Estimated by a model fitted to DFT

Formula & Symmetry & System & Method & Migration barrier [eV] \\
\hline
orthorhombic nickel monosilicide & - & barium–vacancy pair moving on the silicon sublattice & ML-r²SCAN & 2.27 \\
BN & P63/mmc & Pt migration by the interstitial mechanism, hexagonal, charge +2 & ML-estimated HSE06 & 0.65 \\
SiC & P63mc & H migration by the vacancy mechanism, 4H, on C's site, paired with a vacancy of C, charge +1 & surrogate r²SCAN & 2.76 \\
wurtzite beryllia & - & C_i diffusion, +2 charge state & ML-estimated HSE06 & 1.73 \\
garnet Y3Al5O12 & - & Be_i diffusion, +2 charge state & surrogate r²SCAN & 0.77 \\
ordered ferroelectric Hf0.5Zr0.5O2 & - & Se_i diffusion, +2 charge state & ML-predicted r²SCAN & 1.46 \\
tetragonal zirconium oxide & - & C_i diffusion, neutral & estimated HSE06 & 1.9 \\
rutile stannic oxide & - & barium–vacancy pair moving on the tin sublattice, -6 charge state & estimated r²SCAN & 3.32 \\